Estimated by a model fitted to DFT

compound  theory  remark  result
Cu (110) (Fm-3m) grown on ErAuSn (110) (F-43m)  ML-r2SCAN+rVV10  this method failed a lab check: work of separation  work of separation (WoS) 2.6 J m-2
HoHg (110) (Pm-3m) grown on PrMg (100) (Pm-3m)  ML-r2SCAN+rVV10  -  work of separation (WoS) 1.9 J m-2
AcH<sub>2</sub> (111) (Fm-3m) grown on Zr<sub>3</sub>GeO<sub>8</sub> (001) (I-42m)  ML-r2SCAN+rVV10  this method failed a lab check: work of separation  work of separation (WoS) 1.9 J m-2
GaN (10−10) (wurtzite structure) covered by Pt (111)  ML-r2SCAN+rVV10  this method failed its lab check  interfacial cleavage energy 2.4 J m-2
Ti<sub>2</sub>GaC (0001) (P6<sub>3</sub>/mmc) grown on Ru<sub>5</sub>Si<sub>3</sub> (010) (Pbam)  ML-r2SCAN+rVV10  -  work of separation (WoS) 5.2 J m-2
HfSiO<sub>4</sub> (100) (I4<sub>1</sub>/amd) grown on KAuO<sub>2</sub> (011) (Pmmm)  ML-r2SCAN+rVV10  -  work of separation (WoS) 0.8 J m-2
Pm-3m AuZn(110) on I4/mmm Y2BiO2(103)  ML-r2SCAN+rVV10  -  work of separation (WoS) 1.3 J m-2
Na (110) (Im-3m) grown on InGaP<sub>2</sub> (100) (P-4m2) [zincblende (110)]  ML-r2SCAN+rVV10  this method failed a lab check: work of separation  work of separation (WoS) 1.2 J m-2
Pd<sub>3</sub>S (110) (Cmcm) grown on Pd (111) (Fm-3m)  ML-r2SCAN+rVV10  -  work of separation (WoS) 2.8 J m-2
Fm-3m NbC(100) on Fm-3m Ag(111)  ML-r2SCAN+rVV10  -  work of separation (WoS) 1.7 J m-2
P-421c Pd4Se(001) on P213 PdGa(100)  ML-r2SCAN+rVV10  -  work of separation (WoS) 3.3 J m-2
MoO<sub>2</sub> (001) (P4<sub>2</sub>/mnm) grown on TaGe<sub>2</sub> (10-10) (P6<sub>2</sub>22)  ML-r2SCAN+rVV10  -  work of separation (WoS) 2.4 J m-2
Zr<sub>5</sub>Si<sub>3</sub> (10-10) (P6<sub>3</sub>/mcm) grown on FePd (001) (P4/mmm)  ML-r2SCAN+rVV10  -  work of separation (WoS) 4.1 J m-2
Nb (110) (Im-3m) grown on NbGe<sub>2</sub> (10-10) (P6<sub>2</sub>22)  ML-r2SCAN+rVV10  -  work of separation (WoS) 3.7 J m-2
Ta<sub>2</sub>N (0001) (P-31m) grown on VIr<sub>3</sub> (111) (Pm-3m)  ML-r2SCAN+rVV10  -  work of separation (WoS) 6.2 J m-2
ScSi (001) (Cmcm) grown on Ag<sub>3</sub>Sn (100) (Pmmn)  ML-r2SCAN+rVV10  -  work of separation (WoS) 1.8 J m-2
Zr (10-10) (P6<sub>3</sub>/mmc) grown on ZrPtGe (001) (Pnma)  ML-r2SCAN+rVV10  -  work of separation (WoS) 3.9 J m-2
Ti<sub>5</sub>Si<sub>4</sub> (001) (P4<sub>1</sub>2<sub>1</sub>2) grown on MgO (100) (Fm-3m)  ML-r2SCAN+rVV10  this method failed a lab check: work of separation  work of separation (WoS) 1.2 J m-2
Pm-3m K3OI(100) on I41/amd TiO2(112)  ML-r2SCAN+rVV10  -  work of separation (WoS) 0.8 J m-2
MoP (10-10) (P-6m2) grown on SrTe (100) (Fm-3m)  ML-r2SCAN+rVV10  this method failed a lab check: work of separation  work of separation (WoS) 0.7 J m-2
PtSb (10-10) (P6<sub>3</sub>/mmc) grown on TaB (010) (Cmcm)  ML-r2SCAN+rVV10  -  work of separation (WoS) 3.4 J m-2
Hf<sub>3</sub>Si<sub>2</sub> (100) (P4/mbm) grown on Na<sub>3</sub>Sb (10-10) (P6<sub>3</sub>/mmc)  ML-r2SCAN+rVV10  this method failed a lab check: work of separation  work of separation (WoS) 1.2 J m-2
FeAl<sub>3</sub>Si<sub>2</sub> (100) (Pbcn) grown on Sn (100) (I4<sub>1</sub>/amd)  ML-r2SCAN+rVV10  -  work of separation (WoS) 1.3 J m-2
Sc<sub>2</sub>C (0001) (P-3m1) grown on Ba<sub>5</sub>Ta<sub>4</sub>O<sub>15</sub> (0001) (P-3m1)  ML-r2SCAN+rVV10  this method failed a lab check: work of separation  work of separation (WoS) 1.4 J m-2